YAg<sub>3</sub>S<sub>3</sub> in R-3 by ML-r2SCAN → incompressibility 60 GPa
SrEu<sub>2</sub>AsCl<sub>3</sub> in P4/mmm by ML-r2SCAN+rVV10 → estimated energy band gap 0.1 eV
TiN(001) on KMgF3(110) (cubic perovskite structure) by ML-r2SCAN+rVV10 with HSE06 band edges → Schottky barrier Φ<sub>n</sub> 2.0 eV
Se<sub>0.51</sub>Ge<sub>0.35</sub>Ga<sub>0.07</sub>Si<sub>0.07</sub> glass by ML-r2SCAN+D3 (remark: a learned potential made the glass) → estimated band gap (tail states excluded) 1.6 eV